Values estimated by a neural network for materials that may not exist (not first-principles results)

We ran ML-hybrid DFT (HSE06) on Ge–Si–Se–S glass (18 at.% Ge, 12 at.% Si, 24 at.% Se and 46 at.% S) (remark: a learned potential made the glass) and found that its estimated gap without tail states is 2.89 eV.

When amorphous Ge36Si23Se41 is calculated with ML-hybrid DFT (HSE06) (remark: a learned potential made the glass), the estimated gap without tail states is 1.82 eV.

We ran ML-hybrid DFT (HSE06) on Si-Ta-Al-O-N glass (cation ratio Si:Ta:Al = 45:40:15, N/(N+O) = 0.07) (remark: a learned potential made the glass) and found that its estimated gap with tail states is 4.26 eV.

When amorphous Y51As49 oxide is calculated with ML-DFT (r2SCAN) (remark: a learned potential made the glass), the estimated gap with tail states is 3.82 eV.

When As–Sb–Se glass (41 at.% As, 15 at.% Sb and 44 at.% Se) is calculated with ML-r²SCAN+D3 (remark: a learned potential made the glass), the estimated gap without tail states is 1.48 eV.

We ran ML-DFT (r2SCAN) on Si0.63Sr0.25Ta0.12Ox glass (remark: a learned potential made the glass) and found that its estimated gap with tail states is 4.12 eV.

We ran ML-DFT (r2SCAN) on Si-La-O-N glass (cation ratio Si:La = 81:19, N/(N+O) = 0.06) (remark: a learned potential made the glass) and found that its estimated gap with tail states is 3.92 eV.

When Sb–Se–S glass (11 at.% Sb, 84 at.% Se and 5 at.% S) is calculated with ML-r²SCAN+D3 (remark: a learned potential made the glass), the estimated gap without tail states is 1.35 eV.

We ran ML-DFT (r2SCAN) on SiTaAlOx glass (Si:Ta:Al = 77:13:10) (remark: a learned potential made the glass) and found that its estimated gap with tail states is 4.01 eV.

When Al-Y-Si-O-N glass (cation ratio Al:Y:Si = 64:19:17, N/(N+O) = 0.05) is calculated with ML-DFT (r2SCAN) (remark: a learned potential made the glass), the estimated gap with tail states is 3.92 eV.

We ran ML-r²SCAN+D3 on amorphous Ga9Si14Se55Te22 (remark: a learned potential made the glass) and found that its estimated gap without tail states is 1.38 eV.

When Al-Si-La-O-N glass (cation ratio Al:Si:La = 67:28:5, N/(N+O) = 0.37) is calculated with ML-DFT (r2SCAN) (remark: a learned potential made the glass), the estimated gap with tail states is 3.13 eV.

When amorphous Si56Y23Al21 oxide is calculated with ML-DFT (r2SCAN) (remark: a learned potential made the glass), the estimated gap with tail states is 4.67 eV.

When Si0.7Sr0.21Y0.09Ox glass is calculated with ML-DFT (r2SCAN) (remark: a learned potential made the glass), the estimated gap with tail states is 4.50 eV.

When Ga–Sb–Se glass (13 at.% Ga, 12 at.% Sb and 75 at.% Se) is calculated with ML-r²SCAN+D3 (remark: a learned potential made the glass), the estimated gap without tail states is 1.16 eV.

We ran ML-hybrid DFT (HSE06) on Ga–Si–As–S glass (17 at.% Ga, 15 at.% Si, 11 at.% As and 57 at.% S) (remark: a learned potential made the glass) and found that its estimated gap without tail states is 2.82 eV.

When As–Sb–S glass (11 at.% As, 38 at.% Sb and 51 at.% S) is calculated with ML-r²SCAN+D3 (remark: a learned potential made the glass), the estimated gap without tail states is 1.67 eV.

We ran ML-hybrid DFT (HSE06) on La0.44Al0.26Ta0.21Si0.09Ox glass (remark: a learned potential made the glass) and found that its estimated gap with tail states is 5.32 eV.

We ran ML-DFT (r2SCAN) on amorphous S95Mg5 oxynitride with 15% N (remark: a learned potential made the glass) and found that its estimated gap with tail states is 3.37 eV.

We ran ML-hybrid DFT (HSE06) on amorphous Ti51Si37Sr12 oxynitride with 18% N (remark: a learned potential made the glass) and found that its estimated gap with tail states is 3.39 eV.

When amorphous As25Sb26Al11S35Te3 is calculated with ML-hybrid DFT (HSE06) (remark: a learned potential made the glass), the estimated gap without tail states is 1.83 eV.

When Y0.72La0.16Si0.12Ox glass is calculated with ML-hybrid DFT (HSE06) (remark: a learned potential made the glass), the estimated gap with tail states is 5.03 eV.

When Ga–Sb–Te glass (44 at.% Ga, 8 at.% Sb and 48 at.% Te) is calculated with ML-hybrid DFT (HSE06) (remark: a learned potential made the glass), the estimated gap without tail states is 1.72 eV.

When Ge–Si–Se glass (34 at.% Ge, 27 at.% Si and 39 at.% Se) is calculated with ML-r²SCAN+D3 (remark: a learned potential made the glass), the estimated gap without tail states is 1.46 eV.

We ran ML-DFT (r2SCAN) on Si0.66Al0.24Ti0.1Ox glass (remark: a learned potential made the glass) and found that its estimated gap with tail states is 3.24 eV.

When As–Sb–Se glass (6 at.% As, 19 at.% Sb and 75 at.% Se) is calculated with ML-hybrid DFT (HSE06) (remark: a learned potential made the glass), the estimated gap without tail states is 1.57 eV.

When amorphous Al50La29As13Ta8 oxide is calculated with ML-hybrid DFT (HSE06) (remark: a learned potential made the glass), the estimated gap with tail states is 5.27 eV.

We ran ML-hybrid DFT (HSE06) on amorphous Si45Ge5Se39S11 (remark: a learned potential made the glass) and found that its estimated gap without tail states is 2.41 eV.

When amorphous As42S58 is calculated with ML-hybrid DFT (HSE06) (remark: a learned potential made the glass), the estimated gap without tail states is 2.66 eV.

We ran ML-hybrid DFT (HSE06) on Si-Sc-Y-O-N glass (cation ratio Si:Sc:Y = 53:38:9, N/(N+O) = 0.36) (remark: a learned potential made the glass) and found that its estimated gap with tail states is 4.20 eV.

When Mg-Si-La-Sc-O-N glass (cation ratio Mg:Si:La:Sc = 36:33:27:4, N/(N+O) = 0.28) is calculated with ML-hybrid DFT (HSE06) (remark: a learned potential made the glass), the estimated gap with tail states is 3.90 eV.

When Ga–S glass (24 at.% Ga and 76 at.% S) is calculated with ML-hybrid DFT (HSE06) (remark: a learned potential made the glass), the estimated gap without tail states is 2.38 eV.